compound; symmetry; method; lowest plasmon [eV]
Y2Ni4GaSn3; P-4m2; ML-r2SCAN; 14
MgRh2Zn; P4/mmm; ML-r2SCAN; 17
WSi3; Pm-3n; ML-r2SCAN; 21
Y3Mg4Zn; P4/mmm; ML-r2SCAN; 12
Y5Nb; P-62m; ML-r2SCAN; 11
La2VAs; Cmcm; ML-r2SCAN; 12
Ta2AsS2; R-3m; ML-r2SCAN+rVV10; 22
Hf5CoSb2; I4/mcm; ML-r2SCAN; 18
Hf5TaPd4; P4/m; ML-r2SCAN; 13
Zr2CTe; R-3m; ML-r2SCAN; 19
BaY2ZnInPd5; P-4m2; ML-r2SCAN; 11
Lu7Zr7Te8; Pnma; ML-r2SCAN+rVV10; 18
La7Y7Hf2AlGa14W17; P4/mmm; ML-r2SCAN; 15
Sc4AgSbAs7Se2; R-3; ML-r2SCAN; 17
Y2SnSe; R-3m; ML-r2SCAN; 15
Sr6Ga6Co2IrPt3; R3m; ML-r2SCAN; 12
MgZn4Pt; P4/mmm; ML-r2SCAN; 13
CuLaSn2; Cmcm; ML-r2SCAN; 13
CaRh3Zn4; I4/mmm; ML-r2SCAN; 12
GaHf2Se4; P2/m; ML-r2SCAN+rVV10; 1
YPdSb; I4_1md; ML-r2SCAN+rVV10; 14
Mg2Ga2Sn3; Cm; ML-r2SCAN; 13
SrAu5Al; P4/mmm; ML-r2SCAN; 10
La12Zn14In2Ge; P-62m; ML-r2SCAN; 12